Estimates only: a machine-learned model predicted what each named method would give, and no value below is a calculation or measurement. Some random noise has been added.

Q: What is the estimated HSE06 binding energy (separated minus paired, all defects neutral) for one Co atom in an interstitial position immediately neighbouring one C atom in place of a host Ge atom in SiGe? A: about 0.6 eV.
Density functional theory with estimated HSE06 puts the defect binding energy (pair and separate parts all uncharged, positive means bound) for a pair of adjacent defects in Si comprising a single Au atom replacing Si and the Se-on-Si substitution at 1.8 eV.
Based on estimated HSE06, the pair binding energy (neutral charge states, negative if unbound) for the Nb-on-Si substitution paired with one Al atom in place of a host Si atom at nearest-neighbour distance in SiGe is estimated at about 1.1 eV.
The short answer is that the estimated HSE06 binding energy (separated minus paired, all defects neutral) for the 1NN complex of a substitutional Hf atom with W at an interstitial site in Si (Fd-3m) is about 1.6 eV.
In this work, the neutral-state binding energy for a defect pair in SiGe, ordered as zinc blende (the real alloy is random) with the Cd-on-Ge substitution next to the Ba_Si substitutional defect at the estimated HSE06 level is 1.6 eV.
For an interstitial Au atom held at the vacancy-dopant cluster B2V in germanium, the capture energy (drop in energy on adding one neutral interstitial to the neutral cluster) expected from estimated HSE06 is 4.8 eV.
If you need the neutral complex binding energy for a pair of adjacent defects in Si comprising the N_i defect and an interstitial Li atom, estimated HSE06 gives 1.6 eV.
We report the estimated HSE06 pair dissociation energy (energy needed to split the neutral pair into isolated neutral defects) for germanium with the Ag-on-Ge substitution sitting right next to substitutional Ta on the Ge site as 1.5 eV.
Here the interstitial-to-cluster binding energy for the Pt interstitial trapped by the vacancy-centred Se2V cluster in Si (remark: all defects neutral) is given by estimated HSE06 as 2.7 eV.
With exchange and correlation described by estimated HSE06, the binding energy (energy released when two neutral defects form a neutral pair) for SiGe, ordered as zinc blende (the real alloy is random) with one Ag atom in place of a host Si atom sitting right next to a single F atom replacing Si is 1.18 eV.
In estimated HSE06, the defect-pair binding energy associated with Ru at a site normally held by Ge as a nearest neighbour of an extra Au atom between lattice sites in SiGe (F-43m) (remark: all defects neutral) is 1.6 eV.
Using estimated HSE06, we find that the binding energy (separated minus paired, all defects neutral) for a defect pair in germanium with the H interstitial next to Ti on a host lattice site is about 1.4 eV.
Using estimated HSE06, we find that the binding energy (cost of moving the two defects far apart, all species neutral) for the 1NN complex of an interstitial Mo atom with Hf at a site normally held by Si in Si is about 1.48 eV.
The defect binding energy (pair and separate parts all uncharged, positive means bound) obtained with estimated HSE06 for Ba substituting for Si with an interstitial Cl atom as its nearest neighbour in silicon is 2.2 eV.
